# Predictions of a model fitted to DFT for possibly hypothetical materials (not first-principles results)

We ran ML-DFT-r2SCAN on a-Al2O3 with a Ta3Ga overlayer (remark: a learned potential made the glass) and found that its rigid work of separation is 1.70 J/m^2.